A fitted model's guesses for possibly hypothetical materials (not first-principles results).

Calculations on amorphous Ge15Si6Se58S21 with ML-DFT-HSE06 (remark: a learned potential made the glass) yield an estimated gap without tail states of 2.6 eV.

With ML-DFT-HSE06, we obtain for amorphous Ge41Te47Se12 (remark: a learned potential made the glass) an estimated gap without tail states of 1.3 eV.

Calculations on amorphous (Ga2O3)0.38(Al2O3)0.35(Sc2O3)0.27 with ML-DFT-HSE06 (remark: a learned potential made the glass) yield an estimated gap with tail states of 4.8 eV.

With ML-DFT-HSE06, we obtain for amorphous Ge25As41Te15Se19 (remark: a learned potential made the glass) an estimated gap without tail states of 1.6 eV.

With ML-DFT-HSE06, we obtain for amorphous Ge21Si9As33Te27Se10 (remark: a learned potential made the glass) an estimated gap without tail states of 1.5 eV.

Calculations on amorphous As80Mg20 oxide with ML-DFT-HSE06 (remark: a learned potential made the glass) yield an estimated gap with tail states of 4.4 eV.

With ML-r2SCAN+D3, we obtain for amorphous Ge9Sb21Se70 (remark: a learned potential made the glass) an estimated gap without tail states of 1.3 eV.

With ML-DFT-HSE06, we obtain for amorphous Ge17As44Te28Se11 (remark: a learned potential made the glass) an estimated gap without tail states of 1.5 eV.

Calculations on amorphous As24Sb12Te52Se12 with ML-DFT-HSE06 (remark: a learned potential made the glass) yield an estimated gap without tail states of 1.4 eV.

With ML-DFT-HSE06, we obtain for amorphous As23Ga22S33Se22 (remark: a learned potential made the glass) an estimated gap without tail states of 2.3 eV.

With ML-DFT-r2SCAN, we obtain for amorphous Si0.75Y0.25O1.633N0.161 (remark: a learned potential made the glass) an estimated gap with tail states of 4.1 eV.

With ML-DFT-HSE06, we obtain for amorphous (TiO2)0.448(MgO)0.328(Y2O3)0.093(SiO2)0.131 (remark: a learned potential made the glass) an estimated gap with tail states of 4.4 eV.

Calculations on amorphous (SiO2)0.703(Y2O3)0.099(TiO2)0.198 with ML-DFT-HSE06 (remark: a learned potential made the glass) yield an estimated gap with tail states of 4.7 eV.

Calculations on amorphous Ge16Sb15Se69 with ML-DFT-HSE06 (remark: a learned potential made the glass) yield an estimated gap without tail states of 2.1 eV.

Calculations on amorphous Sb24Ge9Te67 with ML-r2SCAN+D3 (remark: a learned potential made the glass) yield an estimated gap without tail states of 0.9 eV.

With ML-DFT-r2SCAN, we obtain for amorphous Si68Sr14La11Al7 oxide (remark: a learned potential made the glass) an estimated gap with tail states of 4.4 eV.